Compound & Functional & Remark & Unrelaxed work of separation [J/m^2] \\
\hline
crystalline Ta3PbN4 electrode on amorphous Al2O3, interfacial oxygen 7 nm⁻² & ML-r²SCAN & a learned potential made the glass & 3.29 \\
amorphous zirconia/crystalline Ir$_{3}$MoN$_{4}$ interface, with 2 interfacial O atoms per nm² & ML-r²SCAN & a learned potential made the glass & 3.05 \\
amorphous alumina/niobium trialuminide interface & ML-r²SCAN & a learned potential made the glass & 1.51 \\
amorphous alumina/Mo$_{3}$Re interface & ML-r²SCAN & a learned potential made the glass & 2.36 \\
amorphous hafnium oxide/crystalline HfTiN$_{2}$ interface, with 4.5 interfacial O atoms per nm² & ML-r²SCAN & a learned potential made the glass & 5.10 \\
amorphous hafnium oxide/Pt$_{3}$Ru interface & ML-r²SCAN & a learned potential made the glass & 1.64 \\
amorphous silica/Sr$_{3}$Pd interface & ML-r²SCAN & a learned potential made the glass & 2.51 \\
amorphous zirconia/GaTa interface, with 2 interfacial O atoms per nm² & ML-r²SCAN & a learned potential made the glass & 2.53 \\
largely disordered AgPb on amorphous ZrO2 with 4.5 O/nm² between them & ML-r²SCAN & a learned potential made the glass & 2.47 \\
La3Si on amorphous ZrO2 with 4.5 O/nm² between them & ML-r²SCAN & a learned potential made the glass & 4.06 \\
amorphous hafnium silicate/Ru$_{3}$Os interface, with 7 interfacial O atoms per nm² & ML-r²SCAN & a learned potential made the glass & 0.95 \\
W3V on amorphous HfO2 & ML-r²SCAN & a learned potential made the glass & 3.11 \\
amorphous alumina/largely disordered MnMo interface & ML-r²SCAN & a learned potential made the glass & 2.77 \\
amorphous alumina/Pt$_{3}$V interface & ML-r²SCAN & a learned potential made the glass & 1.60 \\
TiRu on amorphous Al2O3 & ML-r²SCAN & a learned potential made the glass & 2.82 \\
Nb3Ir on amorphous HfO2 & ML-r²SCAN & a learned potential made the glass & 3.10 \\